Predictions of a model fitted to DFT for materials that may not exist (not calculations)

With ML-r2SCAN meta-GGA, we obtain for the (0001) surface of Sc2ZrNb2B10 in P6mm a surface energy σ of 3.49 J m⁻².